{"formula": "P-43m Cu3NbSe4(100) on F-43m InP(111)B", "xc": "ML-r2SCAN+rVV10 with HSE06 band edges", "valence-band edge of the film above that of the substrate [eV]": -0.92}